Surrogate-model predictions

I4/mmm Pt2Si(101) on P-3m1 TiSe2(0001) by ML-estimated r2SCAN+rVV10 → ideal work of separation 0.84 J/m^2
C2/m Pt3Si(10-1) on P-4m2 InGaSb2(100) [zincblende (110)] by ML-estimated r2SCAN+rVV10 (remark: this method failed a lab check: work of separation) → ideal work of separation 1.8 J/m^2
Pm-3m ScF3(110) on Pm-3m RbMnF3(100) by ML-estimated r2SCAN+rVV10 → ideal work of separation 0.88 J/m^2
C2/m Sc2Si2O7(010) on Fm-3m Na2O(111) by ML-estimated r2SCAN+rVV10 → ideal work of separation 1.53 J/m^2